Values estimated by a neural network for materials that may not exist.

Within ML-HSE06 with spin–orbit coupling, the junction between In0.4375Ga0.5625As0.5Sb0.5 and In0.0625Al0.4375Ga0.5As0.375Sb0.625, coherently strained to (110)-oriented In0.375Ga0.625Sb (remark: this method failed a lab check) is found to have an Ev(In0.4375Ga0.5625As0.5Sb0.5) - Ev(In0.0625Al0.4375Ga0.5As0.375Sb0.625) of 0.06 eV.